Estimates, from a fitted model

For each compound: ML-estimated energy gap [eV]; ML-estimated bulk modulus B [GPa]; ML-estimated highest Γ-point phonon frequency [cm⁻¹]; ML-estimated static relative permittivity; ML-estimated melting point [K]
DyTbSe₃ is 1.51 71 215 19.1 1816
TiBiIr is 1.47 141 214 27.6 1700
Rb₀.₉₈Cu₀.₀₂Zn₄As₃ is 0.90 38.0 226 16.7 1212
ErAl₃GaAg₃S₉ is 2.89 53 474 9.5 1272
Sm₀.₀₄₈Tm₀.₀₄₈Sc₀.₉₇₈Gd₀.₉₂₆O₃ is 5.80 177 678 26.0 2425
Tl₁.₄₆Rb₀.₅₄NaPrI₆ is 2.80 12.6 151 10.9 724
Ba3GeRuO7 is 1.46 90 807 14.0 1689
Cu₂SiO₃ is 2.77 97 985 7.6 1196
BaTe₀.₉₉Ir₀.₀₁Mo₂O₉ is 2.89 54 983 19.9 1095
Sm₂Te₂S [R3̄m] is 1.22 51 234 19.9 1762
Ta₂PtS₆ is 0.74 54 411 24.2 1594
KGeAuSe₃ is 1.90 18.1 296 10.7 827
V₀.₇₅Zn₂.₂₅MoO₆ is 2.33 98 897 11.3 1529
Ga0.97In0.03P is 2.25 85 376 11.2 1588
CaPrO3 is 4.37 117 619 22.9 2135
Cl2O4 is 4.25 10.0 1111 4.56 222
C₃₄.₂B₃.₈H₂₂ is 3.58 9.4 3449 3.29 544
(NH₄)₂PtCl₄ is 2.62 17.3 2605 4.95 503
CsTm₉(Cd₂Te₉)₂ is 1.23 35.9 173 13.7 1496
NaBiSe₆P₂ [P2₁] is 1.47 25.7 446 19.5 842
ScCoO₃ is 1.72 215 690 16.4 1990
Cs0.94Rb0.06ZrCuSe3 is 0.91 35.6 237 49.2 1338
CsHgInSe₃ is 2.17 19.6 246 11.5 962
CaY₂S₄ is 2.97 69 339 14.3 1908
Ni₀.₄Cu₀.₆Al₂O₄ is 2.71 200 808 9.0 1893
Sn0.87In0.13S is 1.18 34.7 289 43.1 967
Yb₀.₁₅Y₀.₈₅H₃ is 2.37 72 1735 16.4 1260
Ba₃Bi₄O₉ is 2.64 40.7 605 38.0 1303
Ba₂NaV₃Zn₂O₁₂ is 3.10 73 935 11.3 1355
In₂HgOCl₆ is 3.59 20.6 630 9.7 604
KNb0.98Ir0.02Te2O7 is 3.57 39.2 889 33.2 1185
Li0.5GePb1.6625Ni0.0875S4 is 1.84 34.7 475 30.3 1032